Compound  Space group  Functional  Predicted band gap [eV]
Zn4Ca2OGe3  P-4m2, No. 115  ML-r2SCAN  0.00